Surrogate-model predictions

{"compound": "Nb4AlC3(0001) on a hexagonal MoTe2(0001) substrate", "method": "surrogate r2SCAN+rVV10", "remark": "this method failed a lab check: work of separation", "separation work [J m⁻²]": 1.71}